Values estimated by a neural network:

Q: What does ML-r²SCAN give for the (101) surface of ZnThP2 (space group I-42d) (from the bulk band edges)?
A: The ionization potential is 4.72 eV.

Task: estimate the ML-HSE result for a (11-1) slab of C₁₀H₁₈N₈NiO₂ (space group P-1, triclinic) (from the bulk band edges).
Answer: ionization potential 6.11 eV

Task: estimate the ML-HSE result for a (001) slab of LiCrNpS₄ (space group C2/m, monoclinic) (from the bulk band edges).
Answer: ionization potential 5.88 eV

Task: estimate the ML-r²SCAN result for a (102) slab of Li₃IrH₆ (space group Pnma, orthorhombic) (from the bulk band edges).
Answer: ionization potential 5.65 eV

Task: estimate the ML-HSE result for a (201) slab of KV₃Ag₂Sn₃O₁₅ (space group P4/mmm, tetragonal) (from the bulk band edges).
Answer: ionization potential 7.36 eV

Q: What does ML-r²SCAN give for a (211) slab of Y₂Si₂S₇ (space group Pnma, orthorhombic) (from the bulk band edges)?
A: The ionization potential is 6.71 eV.

Q: What does ML-r²SCAN give for the (001) surface of NdCuOTe (space group P4/nmm) (from the bulk band edges) (remark: 4f levels left out)?
A: The ionization potential is 4.92 eV.

Q: What does ML-HSE give for a (001) slab of Cu(OTe)F (space group P2₁/c, monoclinic) (from the bulk band edges)?
A: The ionization potential is 5.54 eV.

Task: estimate the ML-HSE result for the (010) surface of ZrTeS4 (space group Pmn21) (from the bulk band edges).
Answer: ionization potential 6.41 eV

Task: estimate the ML-HSE result for the (111) surface of CaSiSb2 (space group P41212) (from the bulk band edges).
Answer: ionization potential 4.60 eV

Q: What does ML-r²SCAN give for a (201) slab of Cs₂(OH)Br (space group P2₁/m, monoclinic) (from the bulk band edges)?
A: The ionization potential is 4.90 eV.

Task: estimate the ML-r²SCAN+rVV10 result for the (10-10) surface of La3Tl2Ni3I3Cl6 (space group P-3m1) (from the bulk band edges).
Answer: ionization potential 4.74 eV

Q: What does ML-HSE give for the (011) surface of Na2Te3(SeO3)4 (space group P-1) (from the bulk band edges)?
A: The ionization potential is 6.64 eV.

Task: estimate the ML-r²SCAN+U result for a (10-10) slab of Cs₃Zn₂CoF₉ (space group R-3m, rhombohedral) (from the bulk band edges).
Answer: ionization potential 5.23 eV

Q: What does ML-HSE give for a (001) slab of Zr₃Ag₂Pt₄S₁₅ (space group P2₁/m, monoclinic) (from the bulk band edges)?
A: The ionization potential is 6.02 eV.

Q: What does ML-HSE give for a (20-21) slab of Ca₂MgH₆ (space group P-3m1, trigonal) (from the bulk band edges)?
A: The ionization potential is 5.02 eV.

Task: estimate the ML-HSE result for a (10-12) slab of BaSrK₂P₂ (space group P-3m1, trigonal) (from the bulk band edges).
Answer: ionization potential 2.55 eV

Q: What does ML-r²SCAN give for the (010) surface of Ag3AsS4 (space group Pmn21) (from the bulk band edges)?
A: The ionization potential is 5.77 eV.

Task: estimate the ML-r²SCAN+rVV10 result for a (110) slab of K₂USnO₆ (space group Fm-3m, cubic) (from the bulk band edges).
Answer: ionization potential 6.91 eV

Task: estimate the ML-HSE result for the (010) surface of CaGdCuS3 (space group Cmcm) (from the bulk band edges).
Answer: ionization potential 4.10 eV

Task: estimate the ML-r²SCAN result for a (510) slab of Sr₃CaN₂I₂ (space group Cm, monoclinic) (from the bulk band edges).
Answer: ionization potential 3.89 eV

Task: estimate the ML-r²SCAN+U result for a (310) slab of CoNiSO₂ (space group Cmc2₁, orthorhombic) (from the bulk band edges).
Answer: ionization potential 5.70 eV

Q: What does ML-HSE give for a (100) slab of Ca₁₅Ge₂Pb₃S₂₀ (space group C2/m, monoclinic) (from the bulk band edges)?
A: The ionization potential is 4.74 eV.

Task: estimate the ML-r²SCAN result for a (111) slab of lithium alanate (LiAlH₄) (space group Pban, orthorhombic) (from the bulk band edges).
Answer: ionization potential 6.45 eV